Mg₃Sn₃Sb₆P₂ (P-1); ML-r²SCAN+rVV10; α_V/3 at room temperature: 8.3 ×10⁻⁶ K⁻¹
Ca₂Ga₃Si (Pmm2); ML-r²SCAN, quasi-harmonic to first order; r2SCAN-calculated average linear thermal expansivity at room temperature: 14.6 ×10⁻⁶ K⁻¹
RuAlGe (P-6m2); ML-r2SCAN meta-GGA; α_V/3 at room temperature: 10.2 ×10⁻⁶ K⁻¹
SrMg2Ge6 (I41/amd); ML-r²SCAN, quasi-harmonic to first order; r2SCAN-calculated average linear thermal expansivity at room temperature: 17.8 ×10⁻⁶ K⁻¹